Output of a DFT surrogate for known or invented materials (not calculations):

formula	symmetry	case	functional	ionization potential (IP) [eV]
InAlP2	Pmc2_1, No. 26	(110) face	ML-r²SCAN	5.7
CdAl2SnN4	Cm, No. 8	(111) face	ML-r²SCAN	5.2
Li2W2Se7	Cmce, No. 64	(100) face	ML-r²SCAN	5.7
Cs2TeSe4	C2/m, No. 12	(001) face	ML-r2SCAN+rVV10	4.2